crystal  symmetry  system  functional  remark  result
ZnMgSi$_2$O$_6$ (11$\bar{1}$) surface  C2/c, no. 15  -  ML-r²SCAN+U  -  γ$_{surf}$ 1.15 J m-2
Ba3Zr2O7  I4/mmm  Mn on Zr's site  ML-hybrid DFT (HSE06)  further charges may be stable  charge-state transition level (0/1+) referenced to the VBM 0.38 eV
CuPd(110) on TaC(001) (rock salt structure)  -  -  ML-r²SCAN+rVV10  this method failed a lab check  ideal work of separation 2.87 J m-2
SiO$_2$/HfO$_2$ (amorphous, oxide dipole layer with V/Yb = 50/50)  -  -  ML-DFT (r2SCAN)  a learned potential made the glass; this method failed a lab check; the HfO2 is largely crystalline  threshold-voltage change (ΔV$_{TH}$) -0.117 V
solid solution of tantalum in rhodium at a temperature of 800 K  -  -  ML-DFT (r2SCAN)  -  grain boundary segregation free energy -0.18 eV
Ga$_2$AsP covered by amorphous Zr$_{0.9}$Er$_{0.1}$O$_{1.67}$N$_{0.19}$  -  -  ML-r²SCAN with hybrid band edges  a learned potential made the glass; this method failed a lab check; 4f levels left out  electron injection barrier 0.92 eV
glassy 75SiO2–16TiO2–9SrO (mol%)  -  -  an ML model of a learned potential  -  mass density ρ$_m$ 2.54 g/cc
Ge$_8$Te$_{21}$Ir$_7$Au$_{20}$  I$\bar{4}$, no. 82  -  ML-r²SCAN+rVV10  -  bulk modulus B$_0$ 86 GPa
interface between W$_3$Ta and amorphous ZrO$_2$  -  -  ML-DFT (r2SCAN)  a learned potential made the glass  unrelaxed work of separation 3.41 J m-2
Cu$_7$Zn intermetallic  P4/mmm, no. 123  (100) surface  ML-DFT (r2SCAN)  -  E$_{vac}$ − E$_F$ 4.49 eV
Al$_8$GeO$_{14}$  Pmc2$_1$, no. 26  -  ML-r²SCAN+rVV10  -  Tr(κ$_L$)/3 of the isotopically pure material at 300 K (BTE, r2SCAN functional) 16.4 W/mK
Ti$_6$BePd$_5$ intermetallic  C2/m, no. 12  -  ML-DFT (r2SCAN)  -  predicted bandgap energy 0.00 eV
Hf$_{0.38}$Ta$_{0.34}$Si$_{0.28}$O$_{2.17}$ glass  -  -  ML-r²SCAN+rVV10  a learned potential made the glass  Young's modulus (Y) 94 GPa
film of tetragonal TlInSe$_2$(110) on orthorhombic Na$_2$PtO$_2$(001)  -  -  ML-r²SCAN+rVV10 with HSE06 band edges  -  valence band lineup (TlInSe$_2$ measured from Na$_2$PtO$_2$) -0.12 eV
HoAuGe  P63mc  -  ML-DFT (r2SCAN)  -  plasma energy ħω_p 1.32 eV
Si$_{0.57}$Ca$_{0.43}$O$_x$N$_y$ glass (N/(N+O) = 0.15)  -  -  ML-r²SCAN with HSE06's shift  a learned potential made the glass; this method failed a lab check  predicted Tauc optical gap 5.62 eV
solid solution of manganese in cobalt at a temperature of 650 K  -  -  ML-DFT (r2SCAN)  -  grain boundary segregation free energy -0.25 eV
cubic BAs(111)B/cubic RbGeI$_3$(100), coincidence cell 3  -  -  ML-r²SCAN+rVV10  this method failed a lab check  ideal work of separation 0.75 J m-2
C$_{14}$H$_9$YN$_2$O$_{10}$  I$\bar{4}$c2, no. 120  -  ML-r²SCAN+rVV10  -  m$_h$* 7.7 m₀
CuAg2  P-3m1  -  ML-DFT (r2SCAN)  -  formation energy from the elements 0.10 eV/atom
europium oxide Eu$_2$O$_3$  P$\bar{1}$, no. 2  -  ML-r²SCAN+U  -  effective mass of electrons 16.1 m₀
As$_{18}$S$_7$Se$_{47}$Zn$_{28}$ glass  -  -  ML-r²SCAN+rVV10  a learned potential made the glass  ΔE$_{form}$ -0.37 eV/atom
Ca(111) bonded to N-terminated Ta$_2$N($\bar{1}$2$\bar{1}$1) (ε-Fe2N type)  -  -  ML-r²SCAN+rVV10  this method failed a lab check  ideal work of separation 2.11 J m-2
Ti$_5$Te$_4$ on top of F-terminated diamond(001)  -  -  ML-r²SCAN with HSE06 band edges  this method failed a lab check  n-type Schottky barrier 0.70 eV